Surrogate-model predictions

Within surrogate r²SCAN, arsenic diffusing interstitially in 4H-silicon carbide in P6$_3$mc (q = +2) is found to have a migration barrier of 2.14 eV.
Within ML-estimated r²SCAN, the hafnium–vacancy pair moving on the zinc sublattice in zinc telluride (ZnTe) (q = -1) is found to have a migration barrier of 1.55 eV.
Within ML-HSE06, a complex of a beryllium substitutional on zirconium and a gallium substitutional on hafnium in monoclinic HZO (HfZrO$_4$) in Pc (ordered alloy) is found to have an E$_b$ (Be$_{Zr}$[1+] + Ga$_{Hf}$[0] -> (Be$_{Zr}$–Ga$_{Hf}$)[1+], positive if bound) of 1.21 eV.
Within ML-predicted HSE06, a complex of a molybdenum substitutional on zirconium and a niobium substitutional on zirconium in baddeleyite (zirconia) (remark: shallow levels aren't counted) is found to have an ε(2-/1-) − E$_v$ of 4.7 eV.
A complex of a tantalum substitutional on silicon and interstitial chromium in β-silicon nitride in P6$_3$/m was studied in surrogate HSE06, where its E$_b$ (Ta$_{Si}$[1-] + Cr$_{i}$[0] -> (Ta$_{Si}$–Cr$_{i}$)[1-], positive if bound) equals 1.77 eV.
The cadmium–vacancy pair moving on the carbon sublattice in diamond-cubic carbon in Fd$\bar{3}$m (q = +2) was studied in ML-estimated r²SCAN, where its migration barrier equals 8.48 eV.
The boron–vacancy pair moving on the gallium sublattice in gallium phosphide (GaP) (q = -3) was studied in ML-predicted r²SCAN, where its migration barrier equals 2.38 eV.
Silicon diffusing interstitially in polar orthorhombic hafnium oxide in Pca2$_1$ (q = +2) was studied in ML-r²SCAN, where its migration barrier equals 1.62 eV.
Within ML-HSE06, a complex of a hafnium substitutional on silicon and interstitial nitrogen in low quartz (silica) (remark: shallow levels aren't counted) is found to have an ε(0/1+) − E$_v$ of 2.64 eV.
Within surrogate HSE06, a complex of a fluorine substitutional on oxygen and interstitial oxygen in theta-alumina is found to have an E$_b$ (E$_F$ = E$_v$ + E$_g$/2, positive if bound) of 2.36 eV.
Within surrogate HSE06, a complex of an indium substitutional on germanium and a nitrogen substitutional on oxygen in argutite (germanium dioxide) is found to have an E$_b$ (neutral pair from neutral constituents, positive if bound) of 0.36 eV.
The chlorine–vacancy pair moving on the iridium sublattice in iridium (Ir) was studied in ML-predicted r²SCAN, where its migration barrier equals 1.84 eV.
Within surrogate r²SCAN, the tantalum–vacancy pair moving on the gallium sublattice in gallium arsenide (GaAs) (q = -2) is found to have a migration barrier of 2 eV.
Within estimated r²SCAN, the barium–vacancy pair moving on the zinc sublattice in zinc selenide (ZnSe) (q = -2) is found to have a migration barrier of 1.86 eV.
Within estimated HSE06, a complex of a lanthanum substitutional on boron and interstitial hydrogen in h-boron nitride (remark: shallow levels aren't counted) is found to have an E$_c$ − ε(1-/1+) of 1.99 eV.
As on O's site next to interstitial Cu in beta-Ga2O3 in C2/m was studied in surrogate HSE06, where its E$_b$ (As$_{O}$[1-] + Cu$_{i}$[1+] -> (As$_{O}$–Cu$_{i}$)[0], positive if bound) equals 1.01 eV.
Re migration by the interstitial mechanism in LiTaO3 in R3c (rhombohedral, charge +1) was studied in surrogate r²SCAN, where its migration barrier equals 2.08 eV.
A complex of a niobium substitutional on tungsten and a tantalum substitutional on tungsten in 2H-tungsten diselenide was studied in estimated HSE06 (remark: shallow levels aren't counted), where its ε(2-/1-) − E$_v$ equals 0.4 eV.
A complex of a gallium substitutional on nitrogen and a zirconium substitutional on aluminum in aluminum nitride (AlN) was studied in surrogate HSE06, where its E$_b$ (Ga$_{N}$[2-] + Zr$_{Al}$[0] -> (Ga$_{N}$–Zr$_{Al}$)[2-], positive if bound) equals 1.11 eV.
A complex of a lanthanum substitutional on molybdenum and a molybdenum monovacancy in molybdenite (molybdenum disulfide) in P6$_3$/mmc was studied in ML-predicted HSE06, where its E$_b$ (La$_{Mo}$[1-] + V$_{Mo}$[0] -> (La$_{Mo}$–V$_{Mo}$)[1-], positive if bound) equals 1.91 eV.
Within surrogate HSE06, B migration by the vacancy mechanism in AlAs in F-43m (zinc-blende, on Al's site, paired with a vacancy of Al, charge -3) is found to have a migration barrier of 2.18 eV.
Within estimated HSE06, fluorine diffusing interstitially in bulk 2H-tungsten disulfide in P6$_3$/mmc (q = +1) is found to have a migration barrier of 1.74 eV.
Within estimated HSE06, a complex of a molybdenum substitutional on zinc and an oxygen monovacancy in zinc oxide (ZnO) (remark: shallow levels aren't counted) is found to have an ε(2+/3+) − E$_v$ of 0.8 eV.
As on Ge's site next to C on Ge's site in zinc-blende SiGe in F-43m (an ordered alloy) was studied in ML-HSE06, where its E$_b$ (As$_{Ge}$[1+] + C$_{Ge}$[0] + e⁻ -> (As$_{Ge}$–C$_{Ge}$)[0], positive if bound) equals -0.02 eV.
Ag on Si's site next to interstitial Cl in diamond cubic Si in Fd-3m was studied in ML-estimated HSE06 (remark: shallow levels aren't counted), where its ε(1-/0) − E$_v$ equals 0.9 eV.
Antimony diffusing interstitially in zircon-type hafnium silicate in I4$_1$/amd (q = +5) was studied in surrogate HSE06, where its migration barrier equals 2.12 eV.
Silicon diffusing interstitially in cuprite cuprous oxide in Pn$\bar{3}$m (q = +4) was studied in ML-estimated r²SCAN, where its migration barrier equals 1.19 eV.
Within surrogate HSE06, the germanium–vacancy pair moving on the boron sublattice in zinc-blende boron arsenide in F$\bar{4}$3m (q = 0) is found to have a migration barrier of 4.01 eV.
The strontium–vacancy pair moving on the indium sublattice in indium phosphide (InP) (q = -4) was studied in surrogate HSE06, where its migration barrier equals 2.14 eV.
Within surrogate HSE06, a complex of a selenium substitutional on oxygen and interstitial chromium in sinoite (disilicon dinitride oxide) is found to have an E$_b$ (Se$_{O}$[0] + Cr$_{i}$[2-] -> (Se$_{O}$–Cr$_{i}$)[2-], positive if bound) of 1.02 eV.
Na on Zn's site next to interstitial H in InGaZnO4 in P2/m (an ordered alloy) was studied in ML-estimated HSE06, where its E$_b$ (Na$_{Zn}$[0] + H$_{i}$[1+] -> (Na$_{Zn}$–H$_{i}$)[1+], positive if bound) equals 0.46 eV.
Within ML-predicted HSE06, Ca on Ga's site next to Sr on Ga's site in wurtzite GaN in P63mc (remark: shallow levels aren't counted) is found to have an E$_c$ − ε(1-/0) of 2.49 eV.